Estimated by a model fitted to DFT

TiAl (110)/CuS₂ (100) interface by ML-r²SCAN+rVV10 -> work per unit area to separate the interface into two free surfaces 3.73 J/m²
TiW (110) [bcc (110)]/Hf₅Te₄ (110) interface by ML-r²SCAN+rVV10 -> work per unit area to separate the interface into two free surfaces 2.25 J/m²
LaCuO₃ (101̄4)/δ-NbN (100) interface by ML-r²SCAN+rVV10 -> work per unit area to separate the interface into two free surfaces 4.66 J/m²
Cu₃AsS₄ (010)/Li₂CeN₂ (0001) interface by ML-r²SCAN+rVV10 -> work per unit area to separate the interface into two free surfaces 0.72 J/m²
ZrB₁₂ (100)/Cu₃Ge (001) interface by ML-r²SCAN+rVV10 -> work per unit area to separate the interface into two free surfaces 2.57 J/m²
P-6m2 WC(10-10) on R-3m RbDyS2(0001) by ML-r²SCAN+rVV10 (remark: this method failed a lab check: work of separation) -> work per unit area to separate the interface into two free surfaces 0.39 J/m²
Co₂MnGe (110)/CuGaSe₂ (101) interface by ML-r²SCAN+rVV10 (remark: this method failed a lab check: work of separation) -> work per unit area to separate the interface into two free surfaces 1.64 J/m²
Ir₃Ge₇ (100)/TiAlN₂ (001) [rock salt (100)] interface by ML-r²SCAN+rVV10 -> work per unit area to separate the interface into two free surfaces 2.15 J/m²